Surrogate-model predictions

P-3m1 HfTe2(0001) on Fm-3m Ag(100) | estimated r²SCAN+rVV10 | work of separation: 0.86 J/m²
Bi(0001)/LaPO₄(010) (monazite type) stack | estimated r²SCAN+rVV10 (remark: this method failed a lab check: a work of adhesion's change between two substrates) | work of separation: 0.31 J/m²